Estimates for ideal, clean interfaces

surrogate r2SCAN+rVV10 run on Nb3B4(101) on a FeAl6(001) substrate finished: work of separation (WoS) = 3.7 J/m2
surrogate r2SCAN+rVV10 run on Fm-3m ErAs(100) on Fm-3m ZrN(100) finished: work of separation (WoS) = 1.4 J/m2
surrogate r2SCAN+rVV10 run on V3B4(112) on an YCu5(11-21) substrate finished: work of separation (WoS) = 3.57 J/m2
surrogate r2SCAN+rVV10 run on P6/mmm ZrB2(0001) on Imm2 Cu2GeTe3(101) finished: work of separation (WoS) = 2.86 J/m2
surrogate r2SCAN+rVV10 run on potassium(100) on a cobalt disilicide (111) substrate finished: work of separation (WoS) = 1.36 J/m2
surrogate r2SCAN+rVV10 run on I41/amd WB(112) on Pa-3 MgSe2(100) (remark: this method failed a lab check: work of separation) finished: work of separation (WoS) = 1.46 J/m2
surrogate r2SCAN+rVV10 run on tetragonal yttrium disilicide (101) on an Ir2Si(001) substrate finished: work of separation (WoS) = 3.44 J/m2
surrogate r2SCAN+rVV10 run on P63/mmc MoS2(0001) on F-43m GaSb(111)B finished: work of separation (WoS) = 0.24 J/m2